Estimates for ideal, clean interfaces

1. α-Ti₃SiC₂(0001)/orthorhombic Nb₅B₆(010): ML-estimated r2SCAN+rVV10 work of separation 4.78 J/m2
2. C15 HfMo₂(111)/hexagonal Ho(0001): ML-estimated r2SCAN+rVV10 work of separation 3.78 J/m2